Task: estimate the ML-r2SCAN+rVV10 result for VK₃Se₄ in R3c.
Answer: estimated V(∂Eg^dir/∂V) 0.72 eV

Task: estimate the ML-DFT (r2SCAN) result for Bi2BePtO6 in P21/c.
Answer: estimated V(∂Eg^dir/∂V) -1.26 eV

Q: What does ML-r2SCAN+rVV10 give for C₂H₁₀AlN in C2/c?
A: The estimated V(∂Eg^dir/∂V) is -0.50 eV.

Task: estimate the ML-DFT (r2SCAN) result for Ta2O5 in Cm.
Answer: estimated V(∂Eg^dir/∂V) -1.94 eV